According to ML-r²SCAN, FrCaCu₇NiRh (No. 164) has an interband part of Im ε(ω) at a photon energy of 0.5 eV of 58.
At the ML-r²SCAN level, CaLaCr6 (P-6m2) shows an interband part of Im ε(ω) at a photon energy of 0.5 eV of 38.7.
According to ML-r²SCAN, Y₆ZrGaNi₃Pd₂₇ (No. 156) has an interband part of Im ε(ω) at a photon energy of 0.5 eV of 69.
According to ML-r²SCAN, La6RhIr2Au (R3) has an interband part of Im ε(ω) at a photon energy of 0.5 eV of 62.
At the ML-r²SCAN level, Er2Ni2Pb (P4/mbm) shows an interband part of Im ε(ω) at a photon energy of 0.5 eV of 56.
According to ML-r²SCAN, Sr₂Zn₄In₃Al (No. 115) has an interband part of Im ε(ω) at a photon energy of 0.5 eV of 39.6.
At the ML-r²SCAN level, ZrTeZn₃ (No. 107) shows an interband part of Im ε(ω) at a photon energy of 0.5 eV of 37.5.
At the ML-r²SCAN level, Sr₂MgPt₂In₃ (No. 8) shows an interband part of Im ε(ω) at a photon energy of 0.5 eV of 58.
According to ML-r²SCAN, CoPtSn₄ (No. 166) has an interband part of Im ε(ω) at a photon energy of 0.5 eV of 38.2.
According to ML-r²SCAN, Pd₅Ag₂Si₃ (No. 62) has an interband part of Im ε(ω) at a photon energy of 0.5 eV of 75.
According to ML-r²SCAN, Sc₂Re₃Au (No. 166) has an interband part of Im ε(ω) at a photon energy of 0.5 eV of 69.
According to ML-r²SCAN, Sr₆Mg₂Al₅Co₈Ag₈ (No. 1) has an interband part of Im ε(ω) at a photon energy of 0.5 eV of 66.
According to ML-r²SCAN, V7Al (R-3m) has an interband part of Im ε(ω) at a photon energy of 0.5 eV of 104.
According to ML-r²SCAN, La₈Mg₂In (No. 12) has an interband part of Im ε(ω) at a photon energy of 0.5 eV of 94.
At the ML-r²SCAN level, Ti₄PdPt₃ (No. 69) shows an interband part of Im ε(ω) at a photon energy of 0.5 eV of 44.8.
At the ML-r²SCAN level, Ca₂La₄Sn₃Ir₆ (No. 107) shows an interband part of Im ε(ω) at a photon energy of 0.5 eV of 44.9.
According to ML-r²SCAN, Zr₄RhC₂Se (No. 187) has an interband part of Im ε(ω) at a photon energy of 0.5 eV of 49.
At the ML-r²SCAN level, MnAl2 (Fddd) shows an interband part of Im ε(ω) at a photon energy of 0.5 eV of 54.
According to ML-r²SCAN, Ti3AlGa (Pm-3m) has an interband part of Im ε(ω) at a photon energy of 0.5 eV of 42.0.
According to ML-r²SCAN, Y₂HgNi₃Po₄ (No. 115) has an interband part of Im ε(ω) at a photon energy of 0.5 eV of 33.9.
At the ML-r²SCAN level, BaSrCa₂Zn (No. 123) shows an interband part of Im ε(ω) at a photon energy of 0.5 eV of 54.
At the ML-r²SCAN level, Pu₂AgAl₂ (No. 12) shows an interband part of Im ε(ω) at a photon energy of 0.5 eV of 61.
At the ML-r²SCAN level, Ca2AgGa3Bi4 (P-4m2) shows an interband part of Im ε(ω) at a photon energy of 0.5 eV of 30.7.
According to ML-r2SCAN+rVV10, Ag₅TeSe₅ (No. 12) has an interband part of Im ε(ω) at a photon energy of 0.5 eV of 45.0.